Calculated results with some random noise added

Within approximate HSE06, substitutional S on the O sublattice diffusing with a O vacancy with charge +2 in HfO2 (polar orthorhombic) is found to have a long-range migration barrier (along [0 0 1]) of 1.98 eV.